Approximate values from a learned model for known or invented materials

Al3CaPd2 [P6/mmm] | ML-r2SCAN meta-GGA | states at the Fermi level: 0.401 per eV per atom
Nb5O14Tl3 [P31m] | ML-r2SCAN meta-GGA | universal anisotropy index: 2.13